| Crystal | Space group | Functional | Result |
|---|---|---|---|
| Gd3LuO6 | R-3 | ML-r²SCAN and HSE06 | optical dielectric constant 3.70 |
| GaTe (gallium(II) telluride) | P42/m | ML-r²SCAN | ε_elec from r2SCAN 7.60 |
| GePbS8Sn6 | R3 | ML-r²SCAN | ε_elec from r2SCAN 11.6 |
| ordered Na0.5Li0.5BiSe2 | P-1 | ML-r²SCAN | optical dielectric constant 10.7 |